{"formula": "Hf8SnTe7S32", "sg": "C2/m", "xc": "ML-HSE06 hybrid DFT", "estimated VBM–CBM gap [eV]": 1.41}
{"formula": "In3Sn5", "sg": "Pmmm", "case": "(111) surface", "xc": "an ML model of the study of adsorption in HSE06 (starting from r²SCAN+rVV10's structures)", "CO adsorption energy (HSE06) [eV]": -0.08}
{"formula": "Mg7Zn14Ge31As26", "sg": "P4_2/nmc", "xc": "ML-r²SCAN and r²SCAN+rVV10", "static dielectric constant ε0": 18.7}
{"formula": "Mn6Co5Zn", "sg": "Cmmm", "case": "(201) surface plane", "xc": "ML-r2SCAN meta-GGA", "surface energy [J/m²]": 2.23}
{"formula": "Re3CoOs", "sg": "Pmma", "case": "(100) surface plane", "xc": "ML-r2SCAN meta-GGA", "surface energy [J/m²]": 2.95}
{"formula": "Ag2Nb2S5", "sg": "Pmm2", "xc": "ML-r²SCAN+rVV10", "modulus of elasticity in shear [GPa]": 19.6}
{"formula": "ordered Mg1.5Zn1.5Ta3Mo3O11", "sg": "P-6", "case": "vacancy-mediated Mg self-diffusion, ion charge: 2, path: the easiest", "xc": "ML-HSE06 on a learned potential's paths", "E_mig [eV]": 1.56}
{"formula": "ordered CdSe0.25S0.75", "sg": "R3m", "case": "N-for-S substitution (NS)", "xc": "ML-r²SCAN+rVV10 with HSE06 band edges", "remark": "further charges may be stable", "(1+/0) thermodynamic transition level above the valence band edge [eV]": 0.06}
{"formula": "Ag5Se2S", "sg": "Imm2", "xc": "ML-r2SCAN meta-GGA", "Drude plasma energy ħΩ_p [eV]": 2.70}
{"formula": "Ti6CrBi2", "sg": "P-62m", "xc": "ML-r2SCAN meta-GGA", "bulk modulus B0 [GPa]": 97}
{"formula": "Sr3Te2Zn3", "sg": "Cmcm", "case": "neutral Zn vacancy, Zn-rich", "xc": "ML-r2SCAN meta-GGA", "formation energy [eV]": 0.22}
{"formula": "MoN/AlN(000-1) Schottky contact", "xc": "ML-r²SCAN with HSE06 band edges", "remark": "this method failed a lab check", "electron barrier height [eV]": 2.93}
{"formula": "In0.125Al0.1875Ga0.6875As/In0.1875Al0.8125As0.8125Sb0.1875 interface, pseudomorphic on In0.125Al0.875Sb(001)", "xc": "ML-HSE06 with spin–orbit coupling", "remark": "this method failed a lab check", "valence band lineup (In0.125Al0.1875Ga0.6875As measured from In0.1875Al0.8125As0.8125Sb0.1875) [eV]": 0.24}
{"formula": "lithium aluminum molybdate", "sg": "C2/c", "xc": "ML-r²SCAN+rVV10, averaged at 300 K", "average effective mass of holes [m_e]": 5.7}
{"formula": "Ac3Fe4Ni2B6", "sg": "I4/mmm", "xc": "ML-r2SCAN meta-GGA", "estimated VBM–CBM gap [eV]": 0.00}
{"formula": "amorphous Se51Ge30Si19", "xc": "ML-r²SCAN+D3", "remark": "a learned potential made the glass", "estimated bandgap without tail states [eV]": 1.63}